Estimates, from a fitted model

# ML-estimated highest Γ-point phonon frequency [cm⁻¹]; ML-estimated melting temperature [K]; ML-estimated formation enthalpy per atom [eV/atom]; ML-estimated bulk modulus K [GPa]
Lu<sub>0.5</sub>Ce<sub>0.5</sub>H<sub>1.96</sub>N<sub>0.02</sub> 1222 1419 -0.70 65
Eu<sub>2</sub>SnF<sub>9</sub> 563 1127 -3.6 51
Lu<sub>2</sub>Ti<sub>4</sub>O<sub>11</sub> (C2/c) 848 1996 -3.5 168
Hf0.42Zr0.58GeO4 (I41/amd) 894 2003 -2.9 220
PdNaO2 540 1327 -1.1 98
Sr2CdOsO6 750 1724 -2.1 147
Sr<sub>2</sub>Fe<sub>0.57</sub>Ni<sub>0.43</sub>TeO<sub>6</sub> 759 1749 -2.3 145
GaAs<sub>0.06</sub>P<sub>0.94</sub> 378 1606 -0.51 85
Y(AlH4)3 1974 663 -0.14 26.9
NaCl<sub>0.95</sub>Br<sub>0.05</sub>O<sub>3</sub> 1011 557 -0.76 26.9
Be<sub>0.24</sub>Zn<sub>0.76</sub>Se 478 1633 -0.9 72
Mg2CoSbO6 718 1907 -2.2 181
Cs2Ga4O7 (C2/c) 817 1488 -2.2 64
Pr<sub>2</sub>Fe<sub>2</sub>S<sub>2</sub>O<sub>3</sub> 537 1846 -2.3 98
CuAu<sub>2</sub>F<sub>8</sub> 636 605 -1.3 24.3
NiIrTe4 217 1286 -0.25 58